amorphous As85Ta15 oxide | ML-HSE06 (remark: a learned potential made the glass) | estimated gap with tail states 4.41 eV
orthorhombic RhFe2B2 (Cmmm, #65) | ML-r²SCAN | K0 239 GPa
monoclinic C16H17NO4 (P2_1, #4) | ML-HSE06 | estimated band gap 4.24 eV
a-ZrO2 with a crystalline W3PtC4 metal gate | ML-r²SCAN (remark: a learned potential made the glass) | W_sep (unrelaxed) 1.78 J/m2
BaFeZnAs2 (P4/nmm) | ML-r²SCAN | K0 61 GPa
Pt3Sn (111) on top of ZrO2 (111) (baddeleyite type) | ML-r²SCAN+rVV10 with HSE06 band edges | electron Schottky barrier 1.85 eV
rhombohedral B6P (R-3m, #166), (10-11) surface | ML-r²SCAN | E_vac − E_VBM 6.02 eV
Y0.5Bi0.5Al0.25In0.75O3/LaAlO3 on SrTiO3(001) | an ML model of a dielectric-dependent hybrid + SOC (remark: this method failed a lab check) | CBO (second layer − the first layer) 0.43 eV
YxBi1−xScO3 (x = 0.5)/LaxBi1−xInO3 (x = 0.5) heterojunction, strained to CaZr0.75Hf0.25O3 (001) | an ML model of a dielectric-dependent hybrid + SOC (remark: this method failed a lab check) | CBO (second layer − the first layer) -0.24 eV
tetragonal FeBaTe2 (I4/mcm, #140) | ML-HSE06 | estimated band gap 1.35 eV
rhombohedral Ba3Nb2O8 (0001)/tetragonal VNi3 (112) junction | ML-r²SCAN+rVV10 (remark: this method failed a lab check) | work of separation per unit area 1.31 J/m2
monolayer MoSe2 on NbS2 | ML-r²SCAN+rVV10 with HSE06 band edges (remark: this method failed a lab check) | electron Schottky barrier 1.76 eV
TmRh3C (Pm-3m), neutral Tm vacancy, Tm-rich | ML-r²SCAN | formation energy 4.69 eV
a-Si-Al-B-O-N (cation ratio Si:Al:B = 57:34:9, N/(N+O) = 0.2) | ML-r²SCAN+rVV10 (remark: a learned potential made the glass) | mass per unit volume 2.61 g/cm3
Na3Ag2Cl5 (I4/mmm) | ML-r²SCAN+rVV10 | hole effective mass 1.06 m0
a-SiO2 with a FeMg metal gate | ML-r²SCAN (remark: a learned potential made the glass) | W_sep (unrelaxed) 1.14 J/m2
trigonal Rh3Ag8In3Hf4 (P31m, #157) | ML-r²SCAN | free-carrier plasma frequency 2.92 eV
monoclinic ScCu2YTe4 (P2/m, #10), calculated at 300 K | ML-r²SCAN+rVV10 | lattice thermal conductivity κ_pure of isotopically pure material 1.94 W m-1 K-1
Rb7EuBi6O2(PO4)8 (P-1) | ML-HSE06 | estimated band gap 2.83 eV
monoclinic ZnCa5O6 (C2/m, #12), lithium-on-zinc substitution (LiZn) | ML-DD-RSH-CAM (remark: further charges may be stable) | (+/0) defect level above the top of the valence band 1.15 eV
a-Ga–Sb–Te–Se (9 at.% Ga, 14 at.% Sb, 58 at.% Te and 19 at.% Se) | an ML model of a learned potential | density (d) 5.59 g/cm3
orthorhombic GaYO3 (Pnma, #62), silicon-on-gallium substitution (SiGa) | ML-HSE06 (remark: further charges may be stable) | (+/0) defect level above the top of the valence band 5.87 eV
tetragonal Ag2Ta4Ca2TeO14 (P-42_1m, #113), (001) surface, from the bulk band edges | ML-HSE06 | E_vac − E_VBM 5.72 eV
monoclinic Sr5CaO6 (C2/m, #12), (111) surface, from the bulk band edges | ML-r²SCAN | E_vac − E_VBM 3.81 eV